Machine-learning estimates, not calculations

Within estimated r2SCAN+rVV10, cubic Cu₃Au(110)/B2 PrCd(110) is found to have an ideal work of separation of 2.8 J m-2.
Within estimated r2SCAN+rVV10, C49 HfGe₂(010)/rhombohedral RbSmO₂(0001) (remark: this method failed a lab check: work of separation) is found to have an ideal work of separation of 0.5 J m-2.